Surrogate-model predictions

compound & symmetry & case & theory & remark & result \\
\hline
sapphire (Al2O3) & - & Fe substituting for Al immediately neighbouring one Si atom in place of a host O atom & ML-HSE06 & shallow levels aren't counted & transition level for +6/+5 relative to the VBM 0.71 eV \\
hexagonal La2O3 & P-3m1 & iron atom occupying a lanthanum site beside boron at a lanthanum site & ML-estimated HSE06 & shallow levels aren't counted & ε(-3/-4) above the valence band maximum 4.94 eV \\
m-ZrO2 & - & S on the O sublattice paired with a single In atom replacing Zr at nearest-neighbour distance & ML-HSE06 & shallow levels aren't counted & transition level above valence band (+1/-1) 2.13 eV \\
Hf0.5Zr0.5O2 in hafnia's polar orthorhombic form, with Hf and Zr in alternate (001) planes & - & nearest-neighbor pair of a Cr interstitial and Ta substituting for Zr & ML-predicted HSE06 & shallow levels aren't counted & transition level for +2/+1 relative to the VBM 3.48 eV \\
β-Ga2O3 & C2/m & complex of Cr at an interstitial site and Nb on the Ga sublattice at nearest-neighbour separation & ML-predicted HSE06 & shallow levels aren't counted & +2/+1 level relative to the VBM 3.1 eV \\
2H-WSe2 & P63/mmc & complex of Sc on the W sublattice and Be on the W sublattice at nearest-neighbour separation & surrogate HSE06 & shallow levels aren't counted & ε(0/-1) above the valence band maximum 0.4 eV \\
baddeleyite-type HfO2 & - & In_Hf-C_i complex & estimated HSE06 & shallow levels aren't counted & location of ε(+3/0) above the valence band edge 3.13 eV \\
silicon & - & nearest-neighbor pair of interstitial iron and substitutional phosphorus on the silicon sublattice & ML-estimated HSE06 & shallow levels aren't counted & ε(+2/+1) referenced to the valence band edge 0.28 eV \\
alpha-quartz SiO2 & P3221 & Y on Si's site next to a vacancy of Si & surrogate HSE06 & shallow levels aren't counted & ε(+1/0) referenced to the valence band edge 1.35 eV \\
wurtzite AlN & - & complex of a Co atom at an interstitial site and a Cr_i interstitial & ML-HSE06 & shallow levels aren't counted & +4/+3 charge-state transition energy above the VBM 0.93 eV \\
C-type Y2O3 & - & nearest-neighbor pair of Si on the Y site and substitutional P on the Y sublattice & surrogate HSE06 & shallow levels aren't counted & (+1/-1) level measured from the valence band maximum 4.47 eV \\
C & Fd-3m & Be_C-Li_i pair & ML-estimated HSE06 & shallow levels aren't counted & ε(+1/0) − E_V 0.37 eV \\
4H-SiC & - & Na interstitial beside Se on the Si site & ML-predicted HSE06 & shallow levels aren't counted & thermodynamic +1/0 level above the valence band 3.01 eV \\
β-Si3N4 & - & K interstitial next to interstitial Mn & ML-HSE06 & shallow levels aren't counted & transition level above valence band (-1/-2) 5.59 eV \\